Surrogate-model predictions

When N on O's site next to interstitial O in α-quartz SiO2 is calculated with ML-predicted HSE06, the binding energy with the Fermi level at the conduction band's bottom is -1.53 eV.

When the nearest-neighbour configuration of Zn substituting for Be and Ga on the O sublattice in alpha-BeO is calculated with ML-estimated HSE06 (remark: shallow levels aren't counted), the ε(+3/+2) referenced to the valence band edge is 2.32 eV.